Properties predicted by machine learning.

trigonal DySiAsO6 (P312), V_O^{×}, μ_O at the O-rich limit / ML-hybrid DFT (HSE06) / defect formation energy 4.1 eV
SbTa deposited on a-HfSiO4, with 2 O/nm² at the interface / ML-DFT (r2SCAN) (remark: a learned potential made the glass; this method failed a lab check) / gate electrode EWF 5.0 eV
tetragonal MgGa6Sb3P2 (P-4m2) / ML-DFT (r2SCAN) / bulk modulus K 58 GPa
orthorhombic Cs2Hg2S3 (Amm2), (111)-oriented surface / an ML model of the study of adsorption in HSE06 (starting from r2SCAN+rVV10's structures) / HSE06 ΔE_ads(O) 2.3 eV
a-SiO2/a-HfO2 interface with Mg–Sr oxide interlayer (cation ratio 50:50) / ML-DFT (r2SCAN) (remark: a learned potential made the glass; this method failed a lab check; the HfO2 is largely crystalline) / threshold voltage shift ΔVth -0.82 V
crystalline AgCu deposited on a-Al2O3 / ML-DFT (r2SCAN) (remark: a learned potential made the glass) / unrelaxed work of adhesion 0.6 J/m2
tetragonal CeHBrCl (P-421m) / ML-r2SCAN+rVV10 / hole effective mass 38 m_e
Pd2PtP4S2 (P21/c) / ML-r2SCAN+rVV10 / me* 0.5 m_e
amorphous gallium-germanium-antimony-tellurium (62 at.% Ga, 26 at.% Ge, 7 at.% Sb and 5 at.% Te) / ML-hybrid DFT (HSE06) (remark: a learned potential made the glass) / predicted band gap Eg excluding band-tail states 1.6 eV
amorphous germanium-silicon-selenium-sulfur (33 at.% Ge, 5 at.% Si, 7 at.% Se and 55 at.% S) / ML-r2SCAN with HSE06's shift (remark: a learned potential made the glass; this method failed a lab check) / predicted Tauc-plot optical bandgap 2.0 eV
Be8GeSi2As2Se7 (Pmn21), Ir on Ge's site / an ML model of the study of a defect (r2SCAN+rVV10, against HSE06's band edges) (remark: further charges may be stable) / defect formation energy E_f (EF at midgap, most favorable chemical potentials) 2.5 eV
rhombohedral La6CoRh2Ag (R3) / ML-DFT (r2SCAN) / bulk modulus K 42 GPa